ML-r2SCAN+rVV10 gives Ca(111) on SiC(110) (zinc blende structure) (remark: this method failed a lab check) an ideal work of separation (W_sep) of 2.4 J m⁻².
ML-r2SCAN+rVV10 predicts that TiN(001) on Si-ended RuSi(111) (caesium chloride structure) (remark: this method failed a lab check) has an ideal work of separation (W_sep) of 1.9 J m⁻².
ML-r2SCAN+rVV10 gives Rh(111)/C54-type TiSi2(001) (remark: this method failed a lab check) an ideal work of separation (W_sep) of 5.2 J m⁻².
ML-r2SCAN+rVV10 gives Ga(010) on Sr-ended SrMoO3(001) (cubic perovskite structure) (remark: this method failed a lab check) an ideal work of separation (W_sep) of 1.1 J m⁻².
ML-r2SCAN+rVV10 predicts that Pd(001)/BaSO4(100) (remark: this method failed a lab check) has an ideal work of separation (W_sep) of 0.6 J m⁻².
ML-r2SCAN+rVV10 predicts that Cd(0001) on Ta2C(01−12) (anti-CdI2 structure) (remark: this method failed a lab check) has an ideal work of separation (W_sep) of 2.5 J m⁻².
ML-r2SCAN+rVV10 predicts that NiAl(110)/VN(001) (remark: this method failed a lab check) has an ideal work of separation (W_sep) of 1.7 J m⁻².
ML-r2SCAN+rVV10 gives Sc(0001) on VSi-ended V3Si(001) (A15 structure) (remark: this method failed a lab check) an ideal work of separation (W_sep) of 3.6 J m⁻².
ML-r2SCAN+rVV10 predicts that Mo(110)/YSi(010) (remark: this method failed a lab check) has an ideal work of separation (W_sep) of 2.8 J m⁻².
ML-r2SCAN+rVV10 predicts that Na(110)/TiSi-terminated Ti5Si3(0001) (remark: this method failed a lab check) has an ideal work of separation (W_sep) of 1.1 J m⁻².
ML-r2SCAN+rVV10 gives RuAl(110)/KMgF3(110) (remark: this method failed a lab check) an ideal work of separation (W_sep) of 0.6 J m⁻².
ML-r2SCAN+rVV10 gives Nb(110)/LaOBr(001) (remark: this method failed a lab check) an ideal work of separation (W_sep) of 0.6 J m⁻².
ML-r2SCAN+rVV10 predicts that Sn(100)/Bi2O3(−101) (remark: this method failed a lab check) has an ideal work of separation (W_sep) of 0.5 J m⁻².
ML-r2SCAN+rVV10 gives Sr(111)/YSi(111) (remark: this method failed a lab check) an ideal work of separation (W_sep) of 1.3 J m⁻².
ML-r2SCAN+rVV10 predicts that Ir(111)/IrSi(010) (remark: this method failed a lab check) has an ideal work of separation (W_sep) of 4.4 J m⁻².
ML-r2SCAN+rVV10 predicts that Ce(001)/SnO(001) (remark: this method failed a lab check) has an ideal work of separation (W_sep) of 1.1 J m⁻².
ML-r2SCAN+rVV10 predicts that NiAl(110) on InTaO4(010) (wolframite structure) (remark: this method failed a lab check) has an ideal work of separation (W_sep) of 1.5 J m⁻².
ML-r2SCAN+rVV10 predicts that Hf(0001)/Y-terminated YB2(0001) (remark: this method failed a lab check) has an ideal work of separation (W_sep) of 3.0 J m⁻².
ML-r2SCAN+rVV10 predicts that RuAl(110)/TiAl-terminated Ti3AlN(001) (remark: this method failed a lab check) has an ideal work of separation (W_sep) of 4.0 J m⁻².
ML-r2SCAN+rVV10 gives CoAl(110)/CeO2(110) (remark: this method failed a lab check) an ideal work of separation (W_sep) of 1.7 J m⁻².
ML-r2SCAN+rVV10 predicts that CuAu(101) on KMgF3(110) (cubic perovskite structure) (remark: this method failed a lab check) has an ideal work of separation (W_sep) of 0.5 J m⁻².
ML-r2SCAN+rVV10 predicts that Pt(001)/WO2(100) (remark: this method failed a lab check) has an ideal work of separation (W_sep) of 2.2 J m⁻².
ML-r2SCAN+rVV10 gives Al(001)/Ni2Si(101) (remark: this method failed a lab check) an ideal work of separation (W_sep) of 3.3 J m⁻².
ML-r2SCAN+rVV10 predicts that Ta(110)/Mo-terminated SrMoO3(001) (remark: this method failed a lab check) has an ideal work of separation (W_sep) of 3.5 J m⁻².